Sr3La2BiO6 in C2/m by ML-r2SCAN+rVV10 => ΔHf -2.93 eV atom⁻¹
fcc Cu(111) contact to cubic BaTe(100) by ML-r2SCAN+rVV10 with HSE06 band edges (remark: this method failed a lab check) => φBn 0.34 eV
SrTa3O4 in #12 by ML-DFT (r2SCAN) => ΔHf -2.45 eV atom⁻¹
Y5ZrZn5SnPt in Pmmm by ML-DFT (r2SCAN) => ΔHf -0.58 eV atom⁻¹
GaRhTeO6 in #163 by ML-DFT (r2SCAN) => Tr(κL)/3 of the isotopically pure material at 300 K (BTE, r2SCAN functional) 19.0 W/m-K
1L BiOBr/Td-MoTe2 by ML-r2SCAN+rVV10 => work per unit area to rigidly separate the interface 0.21 J m⁻²
Fe3Pd3Zn2 in P-3, (10-10) surface by ML-DFT (r2SCAN) => workfunction 4.45 eV
non-crystalline aluminum hafnium oxynitride (Hf/(Al+Hf) = 0.21, N/(N+O) = 0.47) by ML-r2SCAN with HSE06's shift (remark: a learned potential made the glass; this method failed a lab check) => predicted Tauc gap energy ET 4.08 eV